Calculated results with some random noise added

1. zinc-blende GaAs, complex of a B atom occupying a Ga site and a Ga vacancy: approximate HSE06 (remark: B_Ga–v_Ga can rearrange into a lower defect; v_Ga can rearrange into a lower defect) binding energy with pair and constituents neutral 0.03 eV
2. In0.5Ga0.5As, with In and Ga in alternate (001) planes (the real alloy is mostly random), complex of substitutional Si on the In sublattice and Te on the As site: approximate HSE06 defect-pair binding energy for Si_In(+1) + Te_As(+1) → Si_In–Te_As(+2) -0.73 eV
3. zinc-blende InP, C substituting for P immediately neighbouring C on the P sublattice: approximate HSE06 binding energy (Fermi level at the valence band's top) 3.03 eV
4. diamond cubic Si in Fd-3m, substitutional sulfur on the silicon sublattice next to selenium replacing a silicon atom: approximate HSE06 association energy for S_Si(+1) + Se_Si(+1) → S_Si–Se_Si(+2) 2.23 eV
5. wurtzite ZnO in P63mc, Li interstitial directly beside Cu occupying one Zn site: approximate HSE06 binding energy (positive if they attract) (Fermi level at mid-gap) -0.27 eV
6. baddeleyite-type HfO2, Sc on Hf's site next to Sc on Hf's site: approximate HSE06 pair binding energy (Sc_Hf(-1) + Sc_Hf(-1) → Sc_Hf–Sc_Hf(-2)) -0.26 eV
7. Si2N2O in Cmc21, N on O's site next to interstitial H: approximate HSE06 fixed-charge binding energy (q = 0) 2.96 eV
8. wurtzite AlN, zinc in place of one aluminum atom beside titanium replacing an aluminum atom: approximate HSE06 binding energy when E_F lies at mid-gap 0.64 eV
9. zinc-blende AlAs in F-43m, nearest-neighbor pair of the arsenic vacancy and a C_As substitution: approximate HSE06 binding energy (positive if they attract) (C_As(-1) + v_As(+3) → C_As–v_As(+2)) 1.14 eV
10. alpha-quartz SiO2 in P3221, complex of a C atom occupying a Si site and an O_i interstitial: approximate HSE06 (remark: the host may rearrange around C_Si–O_i(+2)) binding energy (positive if they attract) (Fermi level at the valence band's top) 1.43 eV
11. rutile SnO2, single Sb atom replacing Sn adjacent to Zn on the Sn sublattice: approximate HSE06 fixed-charge binding energy (q = +2) -0.24 eV
12. Hf0.5Zr0.5O2 in hafnia's polar orthorhombic form, with Hf and Zr in alternate (001) planes, V_O vacancy beside a F atom occupying an O site: approximate HSE06 binding energy (positive if they attract) (between neutral defects) 0.41 eV